Estimated by a model fitted to DFT

At the ML-HSE06 level, the Ba_Ga-C_i complex in wurtzite GaN shows a neutral-state association energy of 2.08 eV.
At the estimated HSE06 level, the Cu_Hf-Fe_i pair in monoclinic HfO2 shows a binding energy with the Fermi level at the host's own trapped hole's level of 0.83 eV.
At the ML-predicted HSE06 level, substitutional Hf on the Al site paired with Fe occupying one Al site at nearest-neighbour distance in sapphire (Al2O3) shows an energy gain upon Fe_Al(-1) + Hf_Al(0) → Fe_Al–Hf_Al(-1) of 1.17 eV.
At the estimated HSE06 level, a nearest-neighbor pair of a titanium atom occupying a silicon site and substitutional tin on the carbon sublattice in 4H-SiC (P63mc) (remark: shallow levels aren't counted) shows a transition level above valence band (+1/0) of 0.87 eV.
At the surrogate HSE06 level, Cu at a site normally held by Si with C at a site normally held by Si as its nearest neighbour in α-quartz SiO2 shows a binding energy (positive if they attract) (between neutral defects) of 1.36 eV.
According to surrogate HSE06, In on Al's site next to interstitial Mn in wurtzite AlN (P63mc) (remark: shallow levels aren't counted) has a transition level above valence band (+2/+1) of 2.03 eV.
According to ML-HSE06, the Ga_Zr-V_Zr complex in monoclinic ZrO2 (P21/c) has a binding energy of the -5 complex of -0.16 eV.
At the surrogate HSE06 level, a N_O substitution next to a Mn atom at an interstitial site in β-Ga2O3 shows a binding energy of the +4 complex of -0.34 eV.